ML estimates for possibly hypothetical materials

formula	space group	system	method	tensile surface stress averaged over directions [N/m]
SmO(OH)	No. 11	(10-1) slab	ML-r2SCAN	1.1